Machine-learning estimates, not calculations

Formula & Symmetry & Case & Method & Result \\
\hline
HfO2 & P21/c & -3 state of Fe on Hf moving with a neighbouring V_Hf, monoclinic & ML-r2SCAN & energy barrier for diffusion (excluding formation) 3.13 eV \\
tetragonal ZrO2 & - & +2 state of Ta_int & estimated r2SCAN & migration barrier 2.37 eV \\
BAs & - & B-site Y with an adjacent B vacancy [+3], zinc-blende & ML-HSE06 & migration energy 3.98 eV \\
SiC & P63mc & N hopping via vacancies, 4H, on Si's site, paired with a vacancy of Si, charge +2 & estimated HSE06 & kinetic barrier to long-range diffusion 7.27 eV \\